# Values estimated by a neural network for real and hypothetical materials (not first-principles results)

At the ML-r²SCAN+D3 level, amorphous As32Sb11Se44Te13 (remark: a learned potential made the glass) shows an energy of formation of -0.02 eV/atom.
At the ML-DFT-r2SCAN level, TeMgON glass (27.4 at.% Te, 10.1 at.% Mg, 57.5 at.% O and 5 at.% N) (remark: a learned potential made the glass) shows an energy of formation of -1.68 eV/atom.
According to ML-DFT-r2SCAN, SiTaAlON glass (27.1 at.% Si, 5.6 at.% Ta, 2.1 at.% Al, 53.5 at.% O and 11.8 at.% N) (remark: a learned potential made the glass) has an energy of formation of -2.51 eV/atom.
At the ML-DFT-r2SCAN level, SiAlON glass (25.8 at.% Si, 11.6 at.% Al, 50.1 at.% O and 12.5 at.% N) (remark: a learned potential made the glass) shows an energy of formation of -2.52 eV/atom.
At the ML-DFT-r2SCAN level, gallium tantalum aluminum oxide glass (Ta/(Ga+Ta+Al) = 0.28, Al/(Ga+Ta+Al) = 0.27) (remark: a learned potential made the glass) shows an energy of formation of -2.72 eV/atom.
According to ML-r²SCAN+D3, Ga–Ge–S glass (9 at.% Ga, 17 at.% Ge and 74 at.% S) (remark: a learned potential made the glass) has an energy of formation of -0.23 eV/atom.
According to ML-DFT-r2SCAN, amorphous La51Si31Al18 oxynitride with 20% N (remark: a learned potential made the glass) has an energy of formation of -2.98 eV/atom.
At the ML-DFT-r2SCAN level, LaSiON glass (22.6 at.% La, 18.5 at.% Si, 35.4 at.% O and 23.6 at.% N) (remark: a learned potential made the glass) shows an energy of formation of -2.58 eV/atom.
According to ML-r²SCAN+D3, Tl–Te–Se–S glass (7 at.% Tl, 4 at.% Te, 79 at.% Se and 10 at.% S) (remark: a learned potential made the glass) has an energy of formation of 0.04 eV/atom.
According to ML-DFT-r2SCAN, amorphous Si89Sc11 oxynitride with 29% N (remark: a learned potential made the glass) has an energy of formation of -2.36 eV/atom.
At the ML-r²SCAN+D3 level, Ga–Si–Te glass (18 at.% Ga, 10 at.% Si and 72 at.% Te) (remark: a learned potential made the glass) shows an energy of formation of -0.09 eV/atom.
At the ML-r²SCAN+D3 level, amorphous Ge14S33Se53 (remark: a learned potential made the glass) shows an energy of formation of -0.04 eV/atom.
At the ML-r²SCAN+D3 level, amorphous Ge21Ga10Te69 (remark: a learned potential made the glass) shows an energy of formation of -0.02 eV/atom.
At the ML-r²SCAN+D3 level, Si–Te–S glass (15 at.% Si, 61 at.% Te and 24 at.% S) (remark: a learned potential made the glass) shows an energy of formation of -0.14 eV/atom.
According to ML-r²SCAN+D3, Ge–Si–Se–S glass (38 at.% Ge, 11 at.% Si, 16 at.% Se and 35 at.% S) (remark: a learned potential made the glass) has an energy of formation of -0.24 eV/atom.
According to ML-r²SCAN+D3, amorphous As25Te55Se20 (remark: a learned potential made the glass) has an energy of formation of 0.09 eV/atom.
At the ML-DFT-r2SCAN level, amorphous Sb53Al47 oxynitride with 26% N (remark: a learned potential made the glass) shows an energy of formation of -1.86 eV/atom.
According to ML-r²SCAN+D3, Ge–Te–Se glass (41 at.% Ge, 14 at.% Te and 45 at.% Se) (remark: a learned potential made the glass) has an energy of formation of -0.11 eV/atom.
According to ML-DFT-r2SCAN, SiYMgON glass (20.2 at.% Si, 12.2 at.% Y, 9.7 at.% Mg, 37.1 at.% O and 20.9 at.% N) (remark: a learned potential made the glass) has an energy of formation of -2.49 eV/atom.
According to ML-DFT-r2SCAN, silicon magnesium aluminum yttrium oxide glass (Mg/(Si+Mg+Al+Y) = 0.15, Al/(Si+Mg+Al+Y) = 0.07, Y/(Si+Mg+Al+Y) = 0.06) (remark: a learned potential made the glass) has an energy of formation of -2.98 eV/atom.
According to ML-DFT-r2SCAN, amorphous Sr55As43Ti2 oxynitride with 32% N (remark: a learned potential made the glass) has an energy of formation of -2.10 eV/atom.
According to ML-r²SCAN+D3, Ga–Ge–As–S glass (11 at.% Ga, 13 at.% Ge, 29 at.% As and 47 at.% S) (remark: a learned potential made the glass) has an energy of formation of -0.24 eV/atom.
At the ML-r²SCAN+D3 level, Ge–Si–S glass (48 at.% Ge, 22 at.% Si and 30 at.% S) (remark: a learned potential made the glass) shows an energy of formation of -0.15 eV/atom.
According to ML-r²SCAN+D3, Ge–Si–Sb–Se glass (23 at.% Ge, 7 at.% Si, 12 at.% Sb and 58 at.% Se) (remark: a learned potential made the glass) has an energy of formation of -0.21 eV/atom.